| compound | symmetry | functional | remark | result |
|---|---|---|---|---|
| Li8CeO6 | R-3 | ML-HSE06 | - | estimated band gap 4.52 eV |
| monoclinic CsAgHfS3 | P21/m, #11 | ML-HSE06 | - | estimated band gap 1.85 eV |
| tetragonal MgSc4Nb7CrRu5 | P4/nmm, #129 | ML-r2SCAN | - | plasma frequency 2.97 eV |
| Rh (001)/BaO (110) (rock salt type) interface | - | ML-r2SCAN+rVV10 | this method failed a lab check | work of separation 1.63 J/m² |